Throughout this document, values are a machine-learned model's estimates of what the named functional would produce, not calculations or measurements. Some random noise has been added.

Result for a Mo–Al defect pair (Mo(Si)–Al(i)) in silicon, ML-predicted HSE06 level, binding energy (positive if they attract) (between neutral defects): 2.53 eV.
With ML-predicted HSE06, the pair binding energy (neutral pair from neutral constituents, energy cost of separating the pair) for a complex of substitutional La on the Ge site and substitutional Ta on the Si site (LaGe–TaSi) in zinc blende Si0.5Ge0.5 (chemically ordered alloy) is 3.7 eV.
The binding energy Eb for neutral defects (positive means attraction) obtained with ML-predicted HSE06 for Ga on Ge's site next to Zn on Ge's site in diamond-cubic Ge (Fd-3m) is 0.2 eV.
Using ML-predicted HSE06, we find that the binding energy (positive if they attract) (between neutral defects) for a substitutional vanadium impurity next to titanium at an interstitial site in diamond-cubic germanium (Fd-3m) is 1.9 eV.
Q: What is the ML-predicted HSE06 pairing energy for neutral pair from neutral constituents (energy released on pairing) for Se on Ge's site next to interstitial W in zinc-blende SiGe (F-43m, an ordered alloy)? A: about 0.6 eV.
Entry for a vacancy whose nearest neighbours include one N in Ge after capturing the O interstitial (remark: all defects neutral): ML-predicted HSE06 stepwise interstitial binding energy = 2.0 eV.
Next is the Hf–H complex (Hf_{i}–H_{i}) in zinc-blende Si0.5Ge0.5 (ordered alloy structure), where ML-predicted HSE06 puts the binding energy (positive if they attract) (between neutral defects) at about 1.9 eV.
Our ML-predicted HSE06 estimate of the full dissociation energy (cost of separating the cluster into a vacancy and individual dopants, all neutral) for the Mg2Se2V complex in diamond-cubic Ge (Fd-3m) is 6.3 eV.
The ML-predicted HSE06 functional places the interstitial detachment energy (cost of moving the added interstitial far from the cluster, all species neutral) for an extra Ag atom between lattice sites held at a complex of one vacancy and two As on adjoining lattice sites in diamond-cubic germanium (Fd-3m) at 3.7 eV.
Checked the ML-predicted HSE06 binding energy E_b (neutral defects, energy cost of separating the pair) for a nearest-neighbor Auᵢ–Se_Ge pair in zinc blende SiGe (ordered alloy) and got 1.4 eV.
Note that the ML-predicted HSE06 pair binding energy (energy cost of separating the pair) for neutral defects for the tin–zinc complex (Sn$_{Ge}$–Zn$_{Si}$) in zinc-blende Si$_{0.5}$Ge$_{0.5}$ (ordered mixed crystal) is about 0.3 eV.
When elemental silicon (Si) containing Cr at an interstitial site attached to a cluster of four C substituted next to a vacancy (remark: all defects neutral) is treated with ML-predicted HSE06, the incremental interstitial binding energy is 1.6 eV.
For the N3V cluster in α-germanium with an interstitial C atom attached, the interstitial binding energy (relative to the existing neutral cluster and a distant neutral interstitial, positive if bound) at the ML-predicted HSE06 level of theory is about 3.6 eV.
We consider a vacancy with two S on neighbouring lattice sites in diamond-cubic Ge (Fd-3m) with Ti at an interstitial site attached (remark: all defects neutral), for which the ML-predicted HSE06 stepwise interstitial binding energy is 2.9 eV.
The ML-predicted HSE06 value of the E_b (neutral defects, positive means attraction) for the niobium–gallium complex (Nb_i–Ga_Si) in zinc-blende SiGe (F-43m, an ordered alloy) is 1.49 eV.
Turning to a scandium substitutional next to a magnesium substitutional in elemental silicon, the ML-predicted HSE06 association energy for neutral pair from neutral constituents (positive = bound) amounts to 1.65 eV.
